A fitted model's guesses (not calculations).

formula; symmetry; functional; formation energy [eV atom⁻¹]
tetragonal MnCo4Ga3; P4/mmm; ML-r2SCAN; -0.21
trigonal Na2Ni3Ge4; P-3m1; ML-r²SCAN+rVV10; -0.18
orthorhombic FeNiO2; Pmna; ML-r²SCAN+U; -1.29
hexagonal CrAlRh6; P-6m2; ML-r2SCAN; -0.32
orthorhombic CrCuB; Pnma; ML-r2SCAN; -0.10
orthorhombic Zn2InPS2; Imm2; ML-r²SCAN+rVV10; -0.73
monoclinic Rb2SiF6; C2/c; ML-r²SCAN0; -3.46
orthorhombic Sr3Pt3Si; Pmmn; ML-r2SCAN; -0.93